Estimated by a model fitted to DFT

Si_{i} diffusion in ordered crystalline InGaZnO4 (P2/m, No. 10) (2+ charge state) was studied in ML-estimated HSE06 hybrid DFT, where its migration barrier equals 1.36 eV.

Within estimated HSE06 hybrid DFT, Sb_{i} diffusion in α-quartz GeO2 (P3_121, No. 152) (1- charge state) is found to have a migration barrier of 1.11 eV.

Ta_{i} diffusion in zinc-blende BAs (F-43m, No. 216) (1+ charge state) was studied in ML-predicted r2SCAN meta-GGA, where its migration barrier equals 1.96 eV.

Ti migration by the vacancy mechanism in SiC (F-43m) (3C, on C's site, paired with a vacancy of C, charge -1) was studied in ML-estimated r2SCAN meta-GGA, where its migration barrier equals 4.69 eV.

Mn_{i} diffusion in rhombohedral LaAlO3 (R-3c, No. 167) (2+ charge state) was studied in surrogate r2SCAN meta-GGA, where its migration barrier equals 1.41 eV.

Within ML-estimated HSE06 hybrid DFT, diffusion of Zn-site Ta via Zn vacancies in zinc-blende ZnS (F-43m, No. 216) (1+ charge state) is found to have a migration barrier of 1.81 eV.

Within estimated r2SCAN meta-GGA, N_{i} diffusion in tetragonal SrTiO3 (I4/mcm, No. 140) (3- charge state) is found to have a migration barrier of 1.67 eV.

Within surrogate HSE06 hybrid DFT, Ta migration by the interstitial mechanism in Al2O3 (C2/m) (θ-phase, charge +1) is found to have a migration barrier of 1.08 eV.

Within ML-estimated HSE06 hybrid DFT, W_{i} diffusion in bixbyite In2O3 (Ia-3, No. 206) (4+ charge state) is found to have a migration barrier of 1.68 eV.

Within ML-estimated HSE06 hybrid DFT, vanadium migration by the interstitial mechanism in CaF2 (Fm-3m) (fluorite-type, charge +2) is found to have a migration barrier of 2.24 eV.

Within surrogate r2SCAN meta-GGA, diffusion of O-site C via O vacancies in ZnO (2+ charge state) is found to have a migration barrier of 1.62 eV.

W_{i} diffusion in wurtzite BeO (P6_3mc, No. 186) (3+ charge state) was studied in estimated HSE06 hybrid DFT, where its migration barrier equals 2.27 eV.